* Fe3GeB3Sb3Se15 [P2_1/m]: ML-r2SCAN+rVV10 estimated VBM–CBM gap 0.42 eV
* A15 Nb3Au(110)/rhombohedral Bi2Te3(0001) Schottky contact: ML-r2SCAN+rVV10 with HSE06 band edges (remark: this method failed a lab check) electron barrier height -0.47 eV